# Learned estimates of DFT results for known or invented materials (not simulated directly)

[ML-r²SCAN+rVV10] BeCs2Te2 in Ibam, no. 72: ΔH_f = -1.0 eV/atom
[ML-r²SCAN+rVV10] YInTe3 in Pnma: ΔH_f = -1.0 eV/atom
[ML-r²SCAN] Zn9V6Ge9N14 in R3m, no. 160: ΔH_f = -0.5 eV/atom
[ML-r²SCAN] Zn4Cu4Pt in I4/mmm, no. 139: ΔH_f = -0.2 eV/atom
[ML-r²SCAN] OsRuHf2 in Fm-3m, no. 225: ΔH_f = -0.8 eV/atom
[ML-r²SCAN] Fe6Ta5Ge in Immm, no. 71: ΔH_f = -0.1 eV/atom
[ML-r²SCAN+rVV10] Sc3TiMnP5 in Pm: ΔH_f = -1.4 eV/atom
[ML-HSE06] Sr2AlC3O5N3 in R3: ΔH_f = -1.7 eV/atom
[ML-r²SCAN] Ni15WSi24 in I4/m, no. 87: ΔH_f = -0.3 eV/atom
[ML-r²SCAN+rVV10] KRb2Cs3Br6 in C2/m, no. 12: ΔH_f = -2.0 eV/atom
[ML-r²SCAN] AuAg2IrBa8 in P2/m, no. 10: ΔH_f = -0.3 eV/atom
[ML-r²SCAN] ZnPt3Mg4 in I4/mmm, no. 139: ΔH_f = -0.7 eV/atom